Estimated by a model fitted to DFT

According to surrogate r²SCAN+rVV10, monoclinic Pt3Si (10-1) with a cubic Al (110) overlayer has a work of interfacial separation of 3.61 J m-2.